ML estimates for possibly hypothetical materials (not simulated directly).

With ML-DFT (r2SCAN), we obtain for Ti4AgS8 [C2/m, monoclinic] a bulk modulus B_0 of 46.0 GPa. With ML-r2SCAN+rVV10, we obtain for the (100) surface of Ac5Zn2O2 [Ima2] a γ_surf of 0.77 J m-2. Calculations on the (100) surface plane of GaScF6 [Fm-3m, cubic] (from the bulk band edges) with ML-hybrid DFT (HSE06) yield an ionization potential of 12.06 eV. With ML-DFT (r2SCAN), we obtain for the V3Al/amorphous ZrO2 interface (remark: a learned potential made the glass; this method failed a lab check) an effective work function (EWF) of 3.90 eV. With ML-r2SCAN+rVV10, we obtain for C5H5ZrClOAs [P-1, triclinic] an E_f of -0.50 eV atom⁻¹. Calculations on amorphous P54Hf42Ba4 oxide with ML-r2SCAN+rVV10 (remark: a learned potential made the glass) yield a ρ of 4.94 g/cm3. Calculations on amorphous S46Y37Ti17 oxide with ML-DFT (r2SCAN) (remark: a learned potential made the glass) yield a ΔE_f of -2.90 eV atom⁻¹. Calculations on double-layer TiGeTe with ML-r2SCAN+rVV10 (remark: this method failed a lab check) yield a W_sep of 0.462 J m-2. Calculations on the (110) surface plane of ZnZrHf2N [Cmcm, orthorhombic] with ML-DFT (r2SCAN) yield a γ_surf of 2.12 J m-2. Calculations on GaInAg2Te2O2 [C2, monoclinic] with ML-DD-r2SCANH with spin-orbit coupling yield an estimated band gap E_g of 0.94 eV. Calculations on Ag in dilute solid solution in V [P6/mmm, hexagonal] with ML-DFT (r2SCAN) yield an E_sol relative to the pure solute element of 0.99 eV. Calculations on the (110) surface plane of TaCa2N3 [C2/c, monoclinic] (from the bulk band edges) with ML-DFT (r2SCAN) yield an ionization potential of 2.80 eV. With ML-DFT (r2SCAN), we obtain for a dilute U solute in Au [Fm-3m] an E_sol relative to the pure solute element of -0.94 eV. Calculations on Ru4NiCo3Ba8O24 [R-3m, rhombohedral] with ML-r2SCAN+U yield an E_f of -2.13 eV atom⁻¹. With ML-DFT (r2SCAN), we obtain for the (100) surface plane of GdNaAs2O7 [P4122, tetragonal] a γ_surf of 0.79 J m-2. Calculations on the (010) surface of La6OsI10 [P-1] (from the bulk band edges) with ML-hybrid DFT (HSE06) yield an ionization potential of 4.16 eV. With ML-DFT (r2SCAN), we obtain for the (201) surface plane of Tl7Rh16Sc [Cm, monoclinic] a γ_surf of 1.32 J m-2. With ML-r2SCAN with HSE06's shift, we obtain for non-crystalline S-Ga-Sb (38 at.% Ga and 6 at.% Sb, balance S) (remark: a learned potential made the glass; this method failed a lab check) an estimated optical gap E_opt from Tauc extrapolation of 2.00 eV. Calculations on the Rb2S(110)/PbSe(100) interface with ML-r2SCAN+rVV10 (remark: this method failed a lab check) yield an ideal work of separation of 0.52 J m-2. Calculations on amorphous Co44Zr43Si13 with ML-DFT (r2SCAN) (remark: a learned potential made the glass) yield an energy of formation of -0.26 eV atom⁻¹. Calculations on Rb4TeSe [P21/m, monoclinic] (at 300 K) with ML-r2SCAN+rVV10 yield an isotopically pure κ_ph of 0.64 W/m-K. With ML-r2SCAN+rVV10, we obtain for the Cr2AlC(0001)/TiN(100) interface (remark: this method failed a lab check) an ideal work of separation of 2.99 J m-2. With ML-HSE06 on a learned potential's paths, we obtain for interstitial sulfur diffusion in Bi3LiS5 [C2/m, monoclinic] (path: the easiest) a migration energy of 0.47 eV. With ML-r2SCAN+rVV10, we obtain for non-crystalline phosphorus niobium titanium silicon oxide (P0.36Nb0.31Ti0.27Si0.06O2.335) (remark: a learned potential made the glass) a ρ of 3.41 g/cm3.